Y2Se3 (space group C2/m), Se and Y on each other's sites, charge: 0 by ML-DFT-r2SCAN => close anti-site pair energy 7.4 eV
Mo4RuB6 (space group Cmmm, No. 65), paired Ru-on-Mo and Mo-on-Ru antisites, charge: 0 by ML-DFT-r2SCAN => close anti-site pair energy 0.6 eV
In4Sn3Bi6Te15 (space group P1, No. 1), paired Sn-on-Bi and Bi-on-Sn antisites, charge: 0 by ML-r2SCAN+rVV10 => close anti-site pair energy -0.2 eV
NaPmSmZn (space group P4mm, No. 99), paired Pm-on-Sm and Sm-on-Pm antisites, charge: 0 by ML-DFT-r2SCAN => close anti-site pair energy -0.1 eV
Ag2S3O6 (space group Pnnm, No. 58), paired Ag-on-S and S-on-Ag antisites, charge: 0 by ML-DFT-r2SCAN => close anti-site pair energy 2.4 eV
YHo3ScGa11Pd4 (space group Immm, No. 71), paired Ga-on-Pd and Pd-on-Ga antisites, charge: 0 by ML-DFT-r2SCAN => close anti-site pair energy 0.4 eV
MoGe7 (space group P-6m2), Mo and Ge on each other's sites, charge: 0 by ML-DFT-r2SCAN => close anti-site pair energy 3.5 eV
ZrTi2N3 (space group Fddd, No. 70), paired Zr-on-Ti and Ti-on-Zr antisites, charge: 0 by ML-DFT-r2SCAN => close anti-site pair energy -0.2 eV
Pd3Cu4Ag (space group I4/mmm, No. 139), paired Ag-on-Pd and Pd-on-Ag antisites, charge: 0 by ML-DFT-r2SCAN => close anti-site pair energy -0.1 eV
Sr2BeN2 (space group C2/m, No. 12), paired Sr-on-N and N-on-Sr antisites, charge: 0 by ML-r2SCAN+rVV10 => close anti-site pair energy 7.0 eV
SnZrO3 (space group Pbam), Sn and Zr on each other's sites, charge: 0 by ML-DFT-r2SCAN => close anti-site pair energy 2.2 eV
SnAg2 (space group P6/mmm, No. 191), paired Ag-on-Sn and Sn-on-Ag antisites, charge: 0 by ML-DFT-r2SCAN => close anti-site pair energy 0.5 eV